# Learned estimates of DFT results

Task: estimate the ML-r²SCAN+rVV10 with HSE06 band edges result for Rb2PbCl6(111) [Fm-3m] covered by BiSe2(100) [C2/m].
Answer: valence band offset of BiSe2 with respect to Rb2PbCl6 1.98 eV